Surrogate-model predictions

When Bi<sub>2</sub>Ru<sub>2</sub>O<sub>7</sub>(110) on top of β-W(110) is calculated with ML-r²SCAN+rVV10, the W<sub>sep</sub> is 5 J/m².
We ran ML-r²SCAN+rVV10 on CuGaS<sub>2</sub>(101) on top of Ga<sub>2</sub>AsP(100) [zincblende (110)] and found that its W<sub>sep</sub> is 0.8 J/m².
We ran ML-r²SCAN+rVV10 on YCo<sub>5</sub>(0001) on top of ZrS(001) and found that its W<sub>sep</sub> is 2.1 J/m².
When P63mc MoN(11-20) on Fd-3m MgAl2O4(111) is calculated with ML-r²SCAN+rVV10 (remark: this method failed a lab check: work of separation), the W<sub>sep</sub> is 2.8 J/m².